Estimated by a model fitted to DFT

We ran ML-r²SCAN+rVV10 on a RuO$_2$(100)/cubic ZrO$_2$(111) stack (remark: this method failed a lab check: work of separation) and found that its ideal work of separation is 2.1 J/m². When Mo(110) on a VN(110) substrate is calculated with ML-r²SCAN+rVV10 (remark: this method has passed no lab check, and failed one on pairs that react), the ideal work of separation is 4.3 J/m². When a CdP$_2$(010)/tetragonal ZrO$_2$(001) stack is calculated with ML-r²SCAN+rVV10, the ideal work of separation is 0.6 J/m². When Fm-3m Th(111) on P63/mcm Ti5Si3(0001) is calculated with ML-r²SCAN+rVV10, the ideal work of separation is 2.7 J/m². We ran ML-r²SCAN+rVV10 on a CoS$_2$(100)/K$_3$OI(100) stack (remark: this method failed a lab check: work of separation) and found that its ideal work of separation is 0.8 J/m². We ran ML-r²SCAN+rVV10 on P63/mmc Re(10-10) on P42/mnm IrO2(110) and found that its ideal work of separation is 3.6 J/m². We ran ML-r²SCAN+rVV10 on Cu$_3$Au(111) on an OsO$_2$(110) substrate (remark: this method has passed no lab check, and failed one on pairs that react) and found that its ideal work of separation is 1.7 J/m². When a La$_2$BiO$_2$(103)/MnPt(110) stack is calculated with ML-r²SCAN+rVV10, the ideal work of separation is 1.9 J/m². When a V$_3$B$_2$(100)/RbGeI$_3$(110) stack is calculated with ML-r²SCAN+rVV10 (remark: this method failed a lab check: work of separation), the ideal work of separation is 1.9 J/m². When a Cu$_3$Ge(100)/Os(10-10) stack is calculated with ML-r²SCAN+rVV10, the ideal work of separation is 4.4 J/m². When an Y$_2$C(10-14)/SrSiO$_3$(11-1) stack is calculated with ML-r²SCAN+rVV10 (remark: this method failed a lab check: work of separation), the ideal work of separation is 0.9 J/m². We ran ML-r²SCAN+rVV10 on Sn(100) on a C54-type TiSi$_2$(111) substrate (remark: this method has passed no lab check, and failed one on pairs that react) and found that its ideal work of separation is 1.1 J/m².